Output of a DFT surrogate.

compound, symmetry, functional, predicted fundamental gap including spin–orbit effects [eV]
BaPt5Sb, "R-3, no. 148", ML-r2SCAN, 0.00
BiCTi2, "P63/mmc, no. 194", ML-r2SCAN, 0.00